This document contains no calculations or measurements, only machine-learned estimates of what each named method would give. Some random noise has been added.

With the estimated DFT-r2SCAN functional, the separation energy per unit area (after relaxation, impurity kept on the side that minimizes the energy) for an interface holding 6.3 atoms/nm² of N between Au(001) and IrO₂(110) (remark: not checked against measurements) works out to about 0.86 J/m².
Estimated r2SCAN+rVV10 predicts the relaxed separation work (lower of the values for leaving the impurity on the film or on the substrate) for Ru(0001) on PbO(001) with S at 10.5 atoms per nm² between them (remark: this method failed a lab check: a work of adhesion's change between two substrates) to be 0.3 J/m².
This section concerns Ag(111) on Nb₂O₅(111) with O impurities at 6.9e14 cm⁻² trapped beneath the film (remark: not checked against measurements), whose relaxed adhesion energy (work per area to split the interface, minimized over which surface keeps the impurity) in estimated DFT-r2SCAN is 1.1 J/m².
Next is an overlayer of Bi(0001) on tungsten carbide-type TaN(10-10) with 1.33 ML of S at the buried interface (remark: this method has passed no lab check, and failed one on pairs that react), where estimated r2SCAN+rVV10 puts the relaxed separation work at 0.35 J/m².
Estimated r2SCAN+rVV10 puts the work of separation (relaxed, with the impurity staying on whichever surface gives the lower energy) for the Co(0001)-on-tetragonal zirconia-type ZrO₂(101) interface carrying O impurities at 4.4e14 cm⁻² (remark: this method failed a lab check: a work of adhesion's change between two substrates) at about 1.0 J/m².
The estimated r2SCAN+rVV10 functional places the film-substrate work of separation (including relaxation, with the impurity remaining on the surface where it is more stable) for In(101) in contact with polar orthorhombic hafnia-type ZrO₂(210) across an interface containing 1.08 ML of B (remark: this method failed a lab check: a work of adhesion's change between two substrates) at 0.6 J/m².
